Surrogate-model predictions

## CrSi2-type NbGe2(0001)/cubic GaSb(100)
surrogate r2SCAN+rVV10 results
remark: this method failed a lab check: work of separation
work of separation: 1.62 J/m²